Surrogate-model predictions for real and hypothetical materials (not simulated directly)

ZnP<sub>2</sub>O<sub>6</sub> in C2/c, oxygen vacancy | ML-DD-RSH-CAM (remark: further charges may be stable) | trap level E<sub>t</sub> − E<sub>v</sub> (+1/0): 4.4 eV
MgK<sub>2</sub>Si<sub>3</sub>O<sub>8</sub> in P1, silicon vacancy | ML-DD-RSH-CAM (remark: further charges may be stable) | trap level E<sub>t</sub> − E<sub>v</sub> (+1/0): 3.4 eV
ordered MgSiAs<sub>1.5</sub>P<sub>0.5</sub> in C2, substitutional indium impurity at the magnesium site | ML-r²SCAN+rVV10 with HSE06 band edges (remark: further charges may be stable) | trap level E<sub>t</sub> − E<sub>v</sub> (+1/0): 1.8 eV
ordered In<sub>0.75</sub>Al<sub>0.25</sub>P in P-43m, phosphorus-on-aluminum antisite defect | ML-r²SCAN with HSE06 band edges (remark: further charges may be stable) | trap level E<sub>t</sub> − E<sub>v</sub> (+1/0): 1.3 eV
ordered NaSn<sub>0.5</sub>Ge<sub>0.5</sub>Br<sub>3</sub> in R3, substitutional cobalt impurity at the germanium site | ML-r²SCAN+rVV10 with HSE06 band edges (remark: further charges may be stable) | trap level E<sub>t</sub> − E<sub>v</sub> (+1/0): 0.2 eV
YGa<sub>7</sub>N<sub>8</sub> in Cm, nitrogen-on-yttrium antisite defect | ML-r²SCAN with HSE06 band edges (remark: further charges may be stable) | trap level E<sub>t</sub> − E<sub>v</sub> (+1/0): 1.7 eV
MgAl2C2 in P-3m1, Ga on C's site | ML-HSE06 hybrid DFT (remark: further charges may be stable) | trap level E<sub>t</sub> − E<sub>v</sub> (+1/0): 0.9 eV
MgEr<sub>2</sub>Se<sub>4</sub> spinel, substitutional europium impurity at the magnesium site | ML-HSE06 hybrid DFT (remark: further charges may be stable; 4f levels left out) | trap level E<sub>t</sub> − E<sub>v</sub> (+1/0): 0.5 eV
Sn<sub>3</sub>TiCa<sub>4</sub>O<sub>12</sub> in R-3, titanium vacancy | ML-r²SCAN with HSE06 band edges (remark: further charges may be stable) | trap level E<sub>t</sub> − E<sub>v</sub> (+1/0): 1.6 eV
Ba2HfTiO6 in P4mm, Ge on Ti's site | ML-DD-RSH-CAM (remark: further charges may be stable) | trap level E<sub>t</sub> − E<sub>v</sub> (+1/0): 1.1 eV
BaCdSe2O7 in Ama2, Se vacancy | ML-DD-RSH-CAM (remark: further charges may be stable) | trap level E<sub>t</sub> − E<sub>v</sub> (+1/0): 3.3 eV
C21H15ClO in Cc, interstitial Cl | ML-r²SCAN with HSE06 band edges (remark: further charges may be stable) | trap level E<sub>t</sub> − E<sub>v</sub> (+1/0): 0.8 eV
beta-Lu<sub>2</sub>Si<sub>2</sub>O<sub>7</sub>, silicon vacancy | ML-r²SCAN with HSE06 band edges (remark: further charges may be stable) | trap level E<sub>t</sub> − E<sub>v</sub> (+1/0): 2.3 eV
Ag<sub>10</sub>Ge<sub>4</sub>O<sub>13</sub> in P-1, substitutional barium impurity at the silver site | ML-HSE06 hybrid DFT (remark: further charges may be stable) | trap level E<sub>t</sub> − E<sub>v</sub> (+1/0): 1.2 eV
BaCa2Si3O9 in P-1, Rh on Ca's site | ML-HSE06 hybrid DFT (remark: further charges may be stable) | trap level E<sub>t</sub> − E<sub>v</sub> (+1/0): 2.2 eV
LuVO4 in I41/amd, S on O's site | ML-HSE06 hybrid DFT (remark: further charges may be stable) | trap level E<sub>t</sub> − E<sub>v</sub> (+1/0): 1.5 eV
PtAl<sub>2</sub>O<sub>4</sub>F<sub>2</sub> in Pnma, fluorine vacancy | ML-r²SCAN with HSE06 band edges (remark: further charges may be stable) | trap level E<sub>t</sub> − E<sub>v</sub> (+1/0): 2.4 eV
Zn<sub>3</sub>CaO<sub>4</sub> in Cm, substitutional nickel impurity at the zinc site | ML-r²SCAN with HSE06 band edges (remark: further charges may be stable) | trap level E<sub>t</sub> − E<sub>v</sub> (+1/0): 1.5 eV
Te<sub>2</sub>S<sub>4</sub> in Cmc2<sub>1</sub>, substitutional arsenic impurity at the sulfur site | ML-r²SCAN+rVV10 with HSE06 band edges (remark: further charges may be stable) | trap level E<sub>t</sub> − E<sub>v</sub> (+1/0): 0.4 eV
Ga<sub>2</sub>CuAsS<sub>2</sub> in I-4m2, substitutional nickel impurity at the copper site | ML-HSE06 hybrid DFT (remark: further charges may be stable) | trap level E<sub>t</sub> − E<sub>v</sub> (+1/0): 0.6 eV
InAs3O9 in Cc, As on In's site | ML-DD-RSH-CAM (remark: further charges may be stable) | trap level E<sub>t</sub> − E<sub>v</sub> (+1/0): 4.1 eV
Sr<sub>2</sub>B<sub>4</sub>S<sub>13</sub> in P2<sub>1</sub>/c, substitutional fluorine impurity at the sulfur site | ML-DD-RSH-CAM (remark: further charges may be stable) | trap level E<sub>t</sub> − E<sub>v</sub> (+1/0): 1.3 eV
MgSe in F-43m, magnesium interstitial | ML-DD-RSH-CAM (remark: further charges may be stable) | trap level E<sub>t</sub> − E<sub>v</sub> (+1/0): 4.1 eV
Li<sub>8</sub>GeO<sub>3</sub>N<sub>2</sub> in C2, lithium-on-nitrogen antisite defect | ML-r²SCAN with HSE06 band edges (remark: further charges may be stable) | trap level E<sub>t</sub> − E<sub>v</sub> (+1/0): 2.6 eV